Estimated by a model fitted to DFT

According to ML-predicted r2SCAN+rVV10, the CuNbO3(110) (C2/m)/BiPO4(10-10) (P3121) interface has a work of separation of 1.17 J/m².

According to ML-predicted r2SCAN+rVV10, the Ni3Sn4(001) (C2/m)/TlSbTe2(01-12) (R-3m) interface (remark: this method failed a lab check: work of separation) has a work of separation of 0.94 J/m².

According to ML-predicted r2SCAN+rVV10, Ca(001) on LiNbO3(11−20) (remark: this method failed a lab check: a work of adhesion's change between two substrates) has a work of separation of 1.72 J/m².

At the ML-predicted r2SCAN+rVV10 level, I4/mmm MoSi2(110) on F-43m ZnS(111)A (remark: this method failed a lab check: work of separation) shows a work of separation of 1.13 J/m².

At the ML-predicted r2SCAN+rVV10 level, the SrCN2(01-12) (R-3m)/MgGeN2(010) (Pna21) interface shows a work of separation of 1.01 J/m².

At the ML-predicted r2SCAN+rVV10 level, the Co2FeAl(100) (Fm-3m)/Mg(10-11) (P63/mmc) interface shows a work of separation of 3.19 J/m².

At the ML-predicted r2SCAN+rVV10 level, the Re(10-10) (P63/mmc)/LaN(100) (Fm-3m) interface (remark: this method failed a lab check: work of separation) shows a work of separation of 2.39 J/m².

At the ML-predicted r2SCAN+rVV10 level, the Ru7B3(10-10) (P63mc)/WN(0001) (P-6m2) interface shows a work of separation of 6.26 J/m².

At the ML-predicted r2SCAN+rVV10 level, the WP2(010) (Cmc21)/AuZn(100) (Pm-3m) interface shows a work of separation of 1.98 J/m².

According to ML-predicted r2SCAN+rVV10, the Cr(100) (Im-3m)/MoO2(100) (P21/c) interface has a work of separation of 2.46 J/m².

At the ML-predicted r2SCAN+rVV10 level, P-3m1 Ti2O(0001) on Fd-3m YRh2(111) shows a work of separation of 3.93 J/m².

According to ML-predicted r2SCAN+rVV10, Fm-3m Cu(111) on R-3m B13C2(01-12) has a work of separation of 3.47 J/m².

At the ML-predicted r2SCAN+rVV10 level, the YGa2(11-20) (P6/mmm)/PtSi(101) (Pnma) interface shows a work of separation of 2.73 J/m².

According to ML-predicted r2SCAN+rVV10, the TbZn(100) (Pm-3m)/ThRh3(111) (Pm-3m) interface has a work of separation of 3.6 J/m².

According to ML-predicted r2SCAN+rVV10, the In(001) (I4/mmm)/InGaO3(10-12) (P63/mmc) interface (remark: this method failed a lab check: work of separation) has a work of separation of 1.2 J/m².

At the ML-predicted r2SCAN+rVV10 level, the MoP(10-10) (P-6m2)/Ti9Se2(010) (Pbam) interface shows a work of separation of 2.62 J/m².

According to ML-predicted r2SCAN+rVV10, the Y3Ge4(001) (Cmcm)/PrHg(110) (Pm-3m) interface has a work of separation of 1.72 J/m².

At the ML-predicted r2SCAN+rVV10 level, the ZnAs(010) (Pbca)/RbLaO2(10-14) (R-3m) interface shows a work of separation of 0.75 J/m².

At the ML-predicted r2SCAN+rVV10 level, the WSi2(101) (I4/mmm)/TiRu(110) (Pm-3m) interface shows a work of separation of 4.76 J/m².

According to ML-predicted r2SCAN+rVV10, the HoNiSb(110) (F-43m)/BP(100) (F-43m) interface has a work of separation of 2.4 J/m².

At the ML-predicted r2SCAN+rVV10 level, the Rh(111) (Fm-3m)/BaS3(100) (P-421m) interface (remark: this method failed a lab check: work of separation) shows a work of separation of 2.36 J/m².

According to ML-predicted r2SCAN+rVV10, C2221 Y3TaO7(110) on P-3m1 Hf2N2S(0001) has a work of separation of 2.53 J/m².

At the ML-predicted r2SCAN+rVV10 level, the PbTiO3(100) (Pm-3m)/KZnF3(110) (Pm-3m) interface shows a work of separation of 1.17 J/m².

According to ML-predicted r2SCAN+rVV10, the NaErS2(10-14) (R-3m)/K2Se3(010) (Cmc21) interface has a work of separation of 0.56 J/m².

According to ML-predicted r2SCAN+rVV10, Cmcm FeAl6(100) on P4/nmm HfSiS(001) has a work of separation of 0.79 J/m².

According to ML-predicted r2SCAN+rVV10, the Cu(111) (Fm-3m)/InP(111)B (F-43m) interface (remark: this method failed a lab check: work of separation) has a work of separation of 1.95 J/m².

At the ML-predicted r2SCAN+rVV10 level, Fm-3m Cu(111) on Pm-3m RbCaF3(110) (remark: this method failed a lab check: work of separation) shows a work of separation of 0.56 J/m².

According to ML-predicted r2SCAN+rVV10, the PdTe2(0001) (P-3m1)/Y4C5(110) (Pbam) interface has a work of separation of 1.46 J/m².

At the ML-predicted r2SCAN+rVV10 level, Fm-3m NbC(100) on Pnnm CuSe2(010) shows a work of separation of 0.94 J/m².

According to ML-predicted r2SCAN+rVV10, the TaGe2(10-10) (P6222)/Ni3C(01-12) (R-3c) interface has a work of separation of 4.03 J/m².

According to ML-predicted r2SCAN+rVV10, the Rh2P(110) (Fm-3m)/LaTaO4(001) (P21/c) interface (remark: this method failed a lab check: work of separation) has a work of separation of 1 J/m².

At the ML-predicted r2SCAN+rVV10 level, Pm-3m Cu3Au(100) on P-1 Nb2Se9(001) (remark: this method failed a lab check: work of separation) shows a work of separation of 1.59 J/m².